These calculated values have been blurred a little, so none is exact

alpha-quartz SiO2 (P3221), complex of a single C atom replacing O and the C-on-O substitution at nearest-neighbour separation; approximate HSE06; transition level above valence band (0/-1) 6.35 eV
4H-SiC (P63mc), substitutional C on the Si sublattice paired with an O atom at an interstitial site; approximate HSE06 (remark: C_Si–O_i can rearrange into a lower defect; at or just beyond a band edge in HSE06); 0/-2 thermodynamic level (from VBM) 2.62 eV